ML estimates for possibly hypothetical materials:

## amorphous gallium germanium oxide (Ge/(Ga+Ge) = 0.22)
ML-r²SCAN+rVV10 results
remark: a learned potential made the glass
energy of formation: -1.9 eV atom⁻¹

## MgRhZn2 (space group I4mm)
ML-r²SCAN results
formation energy from the elements: -0.4 eV atom⁻¹

## amorphous silicon gallium tin oxide (Ga/(Si+Ga+Sn) = 0.41, Sn/(Si+Ga+Sn) = 0.15)
ML-r²SCAN+rVV10 results
remark: a learned potential made the glass
elastic modulus (E): 79 GPa

## trigonal Co5Te4 (space group P321, #150)
ML-r²SCAN+rVV10 results
predicted bandgap energy: 0.0 eV

## cubic NbFe14Al (space group Fm-3, #202)
ML-r²SCAN results
plasma frequency ωp: 3.1 eV

## Pt5CoAl4 (space group P4/mmm)
ML-r²SCAN results
plasma frequency ωp: 5.4 eV

## Sc2Rb3Ni2 (space group Cmmm), neutral Ni vacancy, Ni-rich
ML-r²SCAN results
E_form: 0.7 eV

## orthorhombic Pa3Pt2Ge3 (space group Cmcm, #63), (010) slab
ML-r²SCAN results
vacuum work function: 3.6 eV

## In0.5Al0.5As0.8125Sb0.1875/AlSb on GaSb(110)
ML-HSE06 + spin-orbit coupling results
remark: this method failed a lab check
Ev(In0.5Al0.5As0.8125Sb0.1875) - Ev(AlSb): -0.2 eV

## tetragonal BaHfNb8Sb2Ir2 (space group I4/mmm, #139)
ML-r²SCAN results
B0: 103 GPa

## WGe2/InGaP2(110) Schottky junction
ML-r²SCAN results
energy per unit interface area: 1.2 J/m²

## amorphous boron silicon calcium oxide (Si/(B+Si+Ca) = 0.33, Ca/(B+Si+Ca) = 0.19)
ML-r²SCAN+rVV10 results
remark: a learned potential made the glass
density (d): 2.3 g/cm3